Surrogate-model predictions

TbMg(100) deposited on Zr2N2S(0001) was studied in ML-estimated r²SCAN+rVV10 (remark: this method failed a lab check: work of separation), where its W_sep equals 2.57 J m⁻². P-3m1 SnS2(0001) on R-3m Ca2Pt3O8(0001) was studied in ML-estimated r²SCAN+rVV10, where its W_sep equals 0.56 J m⁻². Within ML-estimated r²SCAN+rVV10, Ta(110) deposited on FeAs2(001) (remark: this method failed a lab check: work of separation) is found to have a W_sep of 3.91 J m⁻². P41212 SiO2(100) on R-3 BaSnF6(01-12) was studied in ML-estimated r²SCAN+rVV10, where its W_sep equals 1.83 J m⁻². Within ML-estimated r²SCAN+rVV10, the Pb(111)–Ca-terminated CaTiO3(010) interface (remark: this method failed a lab check: a work of adhesion's change between two substrates) is found to have a W_sep of 0.45 J m⁻². Within ML-estimated r²SCAN+rVV10, WC(11-20) deposited on RbI(100) (remark: this method failed a lab check: work of separation) is found to have a W_sep of 0.8 J m⁻². the Sr(001)–Al-terminated Ti2AlC(0001) interface was studied in ML-estimated r²SCAN+rVV10 (remark: this method has passed no lab check, and failed one on pairs that react), where its W_sep equals 1.24 J m⁻². Y2C(0001) deposited on trigonal La2O3(0001) was studied in ML-estimated r²SCAN+rVV10 (remark: this method failed a lab check: work of separation), where its W_sep equals 1.25 J m⁻². Ag2BaSnSe4(001) deposited on polar orthorhombic ZrO2(110) was studied in ML-estimated r²SCAN+rVV10, where its W_sep equals 0.75 J m⁻². Within ML-estimated r²SCAN+rVV10, Y2C(0001) deposited on ZnTe(110) (remark: this method failed a lab check: work of separation) is found to have a W_sep of 1.67 J m⁻². Within ML-estimated r²SCAN+rVV10, TiC(100) deposited on NiS(10-11) is found to have a W_sep of 1.77 J m⁻². Within ML-estimated r²SCAN+rVV10, MoSi2(101) deposited on ZnCN2(110) (remark: this method failed a lab check: work of separation) is found to have a W_sep of 0.76 J m⁻². Cu2HgGeS4(001) deposited on CaO(100) was studied in ML-estimated r²SCAN+rVV10, where its W_sep equals 0.74 J m⁻². Within ML-estimated r²SCAN+rVV10, LaRh2(100) deposited on TiN(100) is found to have a W_sep of 2.07 J m⁻². Within ML-estimated r²SCAN+rVV10, I4/mmm MoSi2(110) on Pm-3n Nb3Sn(111) is found to have a W_sep of 4.13 J m⁻². Ta2B(101) deposited on tetragonal YSi2(103) was studied in ML-estimated r²SCAN+rVV10, where its W_sep equals 3.89 J m⁻². Within ML-estimated r²SCAN+rVV10, LaCd(110) deposited on AgLaOS(001) (remark: this method failed a lab check: work of separation) is found to have a W_sep of 2.25 J m⁻². I41md TaAs(101) on P63/mmc Mo2GaC(10-10) was studied in ML-estimated r²SCAN+rVV10, where its W_sep equals 2.27 J m⁻². Within ML-estimated r²SCAN+rVV10, Ta3B2(110) deposited on Bi(0001) is found to have a W_sep of 2.14 J m⁻². Within ML-estimated r²SCAN+rVV10, SrPd5(0001) deposited on TbHg(111) is found to have a W_sep of 4.03 J m⁻². Within ML-estimated r²SCAN+rVV10, the NiAl(110)–AlF3(01−12) interface (remark: this method failed a lab check: a work of adhesion's change between two substrates) is found to have a W_sep of 0.39 J m⁻². Within ML-estimated r²SCAN+rVV10, YMg(110) deposited on Ti2AlN(0001) is found to have a W_sep of 3.07 J m⁻². R-3m Y2C(0001) on Pnma Ca2Sn(001) was studied in ML-estimated r²SCAN+rVV10 (remark: this method failed a lab check: work of separation), where its W_sep equals 1.32 J m⁻². Within ML-estimated r²SCAN+rVV10, polar orthorhombic ZrO2(110) deposited on NiSi3P4(102) is found to have a W_sep of 1.9 J m⁻². LaBi(100) deposited on MgAl2Se4(0001) was studied in ML-estimated r²SCAN+rVV10 (remark: this method failed a lab check: work of separation), where its W_sep equals 0.26 J m⁻². Within ML-estimated r²SCAN+rVV10, Pm-3m CsBr(110) on C2/m BaBiO3(10-1) is found to have a W_sep of 0.57 J m⁻². Fm-3m Au(111) on P2/c InNbO4(110) was studied in ML-estimated r²SCAN+rVV10 (remark: this method failed a lab check: work of separation), where its W_sep equals 0.79 J m⁻². Within ML-estimated r²SCAN+rVV10, the Mg(0001)–Ta2C(01−12) interface (remark: this method has passed no lab check, and failed one on pairs that react) is found to have a W_sep of 2.57 J m⁻². Ag(100) deposited on Sr4As2O(101) was studied in ML-estimated r²SCAN+rVV10 (remark: this method failed a lab check: work of separation), where its W_sep equals 1.04 J m⁻². RuO2(110) deposited on AuI(001) was studied in ML-estimated r²SCAN+rVV10 (remark: this method failed a lab check: work of separation), where its W_sep equals 0.39 J m⁻². Within ML-estimated r²SCAN+rVV10, P63/mmc Ti3AlC2(0001) on Cmcm CaTi2O4(021) is found to have a W_sep of 3.26 J m⁻². Within ML-estimated r²SCAN+rVV10, NbGe2(0001) deposited on Ni3Ge(100) is found to have a W_sep of 4.81 J m⁻².